At the ML-r2SCAN with HSE06 band edges level, Pd5In3 on AlGaAs2(001) (remark: this method failed a lab check) shows a Schottky barrier to the conduction band of 1.00 eV.

At the ML-r2SCAN with HSE06 band edges level, the YPt$_{3}$/AlGaSb$_{2}$(001) interface (remark: this method failed a lab check) shows a Schottky barrier to the conduction band of 0.46 eV.

At the ML-r2SCAN with HSE06 band edges level, Pt3Si on β-Ga2O3(100) (remark: this method failed a lab check) shows a Schottky barrier to the conduction band of 0.76 eV.

According to ML-r2SCAN with HSE06 band edges, MnSb on 4H-SiC(000-1) (remark: this method failed a lab check) has a Schottky barrier to the conduction band of 1.56 eV.